# Learned estimates of DFT results for materials that may not exist (not calculations)

[an ML model of a dielectric-dependent hybrid + SOC] YLu0.75Al0.25O3/SrTiO3 interface, strained to CaZr0.5Ge0.5O3 (001) (remark: this method failed a lab check): band offset CBM(SrTiO3) − CBM(YAl0.25Lu0.75O3) = -3.05 eV
[an ML model of a dielectric-dependent hybrid + SOC] CaGe0.5Ti0.5O3/LaSc0.25Al0.75O3 interface, strained to LaAlO3 (001) (remark: this method failed a lab check): band offset CBM(LaAl0.75Sc0.25O3) − CBM(CaTi0.5Ge0.5O3) = 1.07 eV
[an ML model of a dielectric-dependent hybrid + SOC] β-Al0.25In0.25Ga1.5O3/β-Ga0.75Al1.25O3 interface, strained to β-In2O3 (−201) (remark: this method failed a lab check): band offset CBM(β-Al1.25Ga0.75O3) − CBM(β-Al0.25In0.25Ga1.5O3) = 0.76 eV
[an ML model of a dielectric-dependent hybrid + SOC] Sr0.5Pb0.5Zr0.5Sn0.5O3/LaScO3 interface, strained to BiScO3 (001) (remark: this method failed a lab check): band offset CBM(LaScO3) − CBM(Sr0.5Pb0.5Zr0.5Sn0.5O3) = 1.29 eV